{"formula": "Si₀.₄₆Zr₀.₃₄Zn₀.₂O₁.₈ glass", "xc": "ML-r2SCAN+rVV10", "remark": "a learned potential made the glass", "density [g/cm³]": 3.87}
{"formula": "ZnCd7Cu6Sn3S17", "sg": "P-1", "xc": "ML-r²SCAN", "hole mass [m_e]": 1.34}
{"formula": "CuS₂/AlGaN₂ (101̄0) stack", "xc": "ML-r²SCAN", "interface energy [J/m²]": 1.24}
{"formula": "PtIn₂/Si (001) stack, with segregated La", "xc": "ML-r²SCAN", "interface energy [J/m²]": 0.39}